Within ML-r²SCAN, RaSiO3 (R-3m) is found to have a static relative permittivity of 25.
Cd2Mg3O2N2 (R-3m) was studied in ML-HSE06, where its static relative permittivity equals 20.
the thallium yttrium sulfide TlYS2 (R-3m) was studied in ML-r²SCAN and r²SCAN+rVV10, where its static relative permittivity equals 22.
Within ML-r²SCAN, LiRaYO3 (Cmcm) is found to have a static relative permittivity of 20.
Within ML-r²SCAN, the barium yttrium molybdenum oxide Ba3Y2MoO9 (C2/c) is found to have a static relative permittivity of 39.
C8H2Cl2O4Zn (P21/c) was studied in ML-r²SCAN and r²SCAN+rVV10, where its static relative permittivity equals 4.3.
Be3PoTe2 (Imm2) was studied in ML-r²SCAN and r²SCAN+rVV10, where its static relative permittivity equals 9.
Within ML-r²SCAN, the scandium zirconium tantalum oxide ScZrTaO6 (P42nm) is found to have a static relative permittivity of 34.
Within ML-r²SCAN, Hg3O2I2 (P21/c) is found to have a static relative permittivity of 18.
Within ML-r²SCAN, the sodium lithium tantalum oxide NaLi6TaO6 (R-3m) is found to have a static relative permittivity of 11.
the scandium vanadium molybdenum oxide Sc2VMoO6 (R3) was studied in ML-r²SCANh, where its static relative permittivity equals 15.
Within ML-r²SCAN, AlAgGe3O8 (P-3) is found to have a static relative permittivity of 8.
the barium tin molybdenum oxide Ba3Sn2MoO9 (C2/m) was studied in ML-r²SCAN+U and HSE06, where its static relative permittivity equals 22.
Within ML-r²SCAN, CeHf3O8 (P1) is found to have a static relative permittivity of 26.
Within ML-r²SCAN, the calcium bismuth oxide CaBi4O8 (P-1) is found to have a static relative permittivity of 39.
MgAlON (Pca21) was studied in ML-r²SCAN, where its static relative permittivity equals 7.
Within ML-HSEsol, SbBrF2 (Ama2) is found to have a static relative permittivity of 13.
copper(II) hexafluorozirconate (CuZrF6) (C2/m) was studied in ML-r²SCAN and HSE06, where its static relative permittivity equals 7.
Ra6Sr3Mg2CuO12 (R-3) was studied in ML-r²SCAN+U, with HSE06's ε∞, where its static relative permittivity equals 23.
Cr2NiSi2O8 (R3m) was studied in ML-r²SCAN+U and HSE06, where its static relative permittivity equals 8.
SnZrCaBaO6 (F-43m) was studied in ML-r²SCAN, where its static relative permittivity equals 34.
BiSiTe3 (R-3) was studied in ML-r²SCAN and r²SCAN+rVV10, where its static relative permittivity equals 25.
Within ML-r²SCAN and r²SCAN+rVV10, the gallium aluminum phosphide GaAl2P3 (Cc) is found to have a static relative permittivity of 10.
the potassium titanium fluoride KTiF5 (Cmce) was studied in ML-r²SCAN, where its static relative permittivity equals 9.
Within ML-r²SCAN, the indium scandium oxide InScO3 (P63/mmc) is found to have a static relative permittivity of 16.
Ga2S3 (R-3c) was studied in ML-r²SCAN, where its static relative permittivity equals 25.
Within ML-r²SCAN, GeWIClO5 (C2/m) is found to have a static relative permittivity of 15.
GeSbSeSF (C2/m) was studied in ML-HSE06+D3, where its static relative permittivity equals 39.
BaIrH5 (Pna21) was studied in ML-r²SCAN, where its static relative permittivity equals 11.
Within ML-HSE06, the potassium hafnium oxide K2Hf12O25 (P1) is found to have a static relative permittivity of 16.
Within ML-r²SCAN and r²SCAN+rVV10, Sr4SnSe5 (I4) is found to have a static relative permittivity of 20.
the strontium nickel hydride Sr2NiH5 (I4mm) was studied in ML-r²SCAN, where its static relative permittivity equals 14.